orthorhombic Ta3Ni4Si4 [No. 71] | ML-r²SCAN | electrical resistivity at 300 K: 61 micro-ohm cm
Y5Ni2Al3 [Cmcm] | ML-GGA-PBEsol | electrical resistivity at 300 K: 140 micro-ohm cm
rhombohedral FeCo4Zn3 [No. 166] | ML-GGA-PBEsol | electrical resistivity at 300 K: 15.8 micro-ohm cm
rhombohedral Nd2Zn17 [No. 166] | ML-r²SCAN | electrical resistivity at 300 K: 18.4 micro-ohm cm
tetragonal Cr3MnPt12 [No. 123] | ML-r²SCAN | electrical resistivity at 300 K: 21.4 micro-ohm cm
Ti5Al6Ga2Mo [Amm2] | ML-GGA-PBEsol | electrical resistivity at 300 K: 49 micro-ohm cm
hexagonal YCuIn [No. 189] | ML-r²SCAN | electrical resistivity at 300 K: 26.3 micro-ohm cm
hexagonal LaAgSn [No. 186] | ML-PBEsol + SOC | electrical resistivity at 300 K: 52 micro-ohm cm
tetragonal MgAgIn2 [No. 123] | ML-r²SCAN | electrical resistivity at 300 K: 7.6 micro-ohm cm
Mn3B4 [C2/m] | ML-PBEsol + SOC | electrical resistivity at 300 K: 41.5 micro-ohm cm
monoclinic Ni8ZnGeZr2 [No. 6] | ML-GGA-PBEsol | electrical resistivity at 300 K: 42.7 micro-ohm cm
cubic AuAg2 [No. 225] | ML-r²SCAN | electrical resistivity at 300 K: 2.87 micro-ohm cm